{"compound": "Co(0001) on MgO(001) (rock salt structure)", "method": "ML-r2SCAN+rVV10", "remark": "this method failed a lab check", "work of separation [J/m²]": 0.87}